1. amorphous Si50Al25Y25 oxynitride with 47% N: ML-r²SCAN+rVV10 (remark: a learned potential made the glass) Young's modulus 147 GPa
2. Ge17Te39Se44 glass: ML-r²SCAN+rVV10 (remark: a learned potential made the glass) Young's modulus 16.2 GPa
3. 44.9SnO2·42.8SiO2·7Ga2O3·5.3ZnO glass: ML-r²SCAN+rVV10 (remark: a learned potential made the glass) Young's modulus 88 GPa
4. 45.8Al2O3·47.3SiO2·6.9Na2O glass: ML-r²SCAN+rVV10 (remark: a learned potential made the glass) Young's modulus 102 GPa